Predictions of a model fitted to DFT for possibly hypothetical materials (not simulated directly)

When Au on Cd's site in Li2CdBr4 (Cmmm) is calculated with ML-r²SCAN with HSE06 band edges (remark: further charges may be stable), the acceptor ionization energy (0/1-) is 2.4 eV. When interstitial Te in K15Ba10U5Te18S12 (Cm) is calculated with ML-r²SCAN+rVV10 with HSE06 band edges (remark: further charges may be stable), the (1+/0) defect level above the top of the valence band is 0.4 eV. When C10H10N2O7S2Cd2 (C2/c) is calculated with ML-r²SCAN+rVV10, the me* is 6 m_e. We ran ML-RPBE on the (211) Pd20U3Si6 surface (Fm-3m) and found that its adsorption energy of atomic chlorine at the GGA-RPBE level is -1.6 eV. When Ba4IrAg2 (C2/m) is calculated with ML-DFT (r2SCAN), the formation enthalpy is -0.2 eV/atom. We ran ML-r²SCAN with HSE06 band edges on a Ge-on-Zr antisite in Zr3GeO8 (C222) (in the growth that favours it most) (remark: further charges may be stable) and found that its formation energy with the Fermi level at midgap is 0.7 eV. When two-layer Ta2PtS6 is calculated with ML-r²SCAN+rVV10 (remark: this method failed a lab check), the work of separation W_sep is 0.34 J/m². We ran ML-r²SCAN with HSE06 band edges on Tb on Hf's site in Y4Hf3O12 (P-1) (in the growth that favours it most) (remark: further charges may be stable) and found that its formation energy with the Fermi level at midgap is -0.4 eV. When CeSiO (R-3m) is calculated with ML-r²SCAN, quasi-harmonic to first order, the direction-averaged linear expansion coefficient αL(300 K) computed with the r2SCAN functional is 9 ×10⁻⁶ K⁻¹. We ran ML-r²SCAN+rVV10 on Gd6RuCl10 (P-1) and found that its formation enthalpy is -2.2 eV/atom. When the (02-21) Si8Br7ClF16 surface (R3m) is calculated with ML-r²SCAN+rVV10, the valence band maximum below the vacuum level is 6.9 eV. When ordered W0.4Mo0.6C (P-6m2) is calculated with ML-DFT (r2SCAN), the G-modulus is 249 GPa. We ran ML-HSE06+SOC on In0.1875Ga0.8125As0.9375P0.0625/Ge on GaAs(001) (remark: this method failed a lab check) and found that its CBM of Ge relative to In0.1875Ga0.8125As0.9375P0.0625 is 0.1 eV. We ran ML-r²SCAN+rVV10 on a-Sb26As28Te46 (remark: a learned potential made the glass) and found that its Young's modulus (Y) is 22 GPa. We ran ML-DFT (r2SCAN) on amorphous La53As47 oxynitride with 13% N (remark: a learned potential made the glass) and found that its energy of formation is -2.7 eV/atom. We ran ML-r²SCAN+rVV10 on CrY2Ca2SbSe8 (P-1) and found that its formation enthalpy is -1.6 eV/atom. We ran ML-r²SCAN+rVV10 on the PtTe/ML WSi2N4 junction and found that its unrelaxed W_sep is 0.3 J/m². When AlCo9Ag3HC12O38 (P1) (at 300 K) is calculated with ML-DFT (r2SCAN), the isotope-pure lattice thermal conductivity (LTC) is 1.8 W/(m K). We ran ML-r²SCAN+rVV10 with HSE06 band edges on the In (101)/ML BiOBr junction (remark: this method failed a lab check) and found that its electron barrier height is -0.4 eV. When a Nb-for-W substitution in WSe2 (P63/mmc) is calculated with ML-DFT (r2SCAN) (remark: further charges may be stable), the acceptor ionization energy (0/1-) is 0.1 eV. We ran ML-r²SCAN+rVV10 with HSE06 band edges on interstitial Li in Mg2CdSe3 (Cc) (in the growth that favours it most) (remark: further charges may be stable) and found that its formation energy with the Fermi level at midgap is -0.1 eV. We ran ML-r²SCAN+rVV10 on a-Al0.5Mg0.25Zr0.16Si0.09O0.673N0.551 (remark: a learned potential made the glass) and found that its formation energy E_f is -2.3 eV/atom. When Ti4PdLa5 (C2) is calculated with ML-DFT (r2SCAN), the compression modulus is 43 GPa. We ran ML-HSE06 with spin-orbit coupling where it matters, over all directions on As2P (P1) (carriers: electrons) and found that its me* is 0.3 m_e.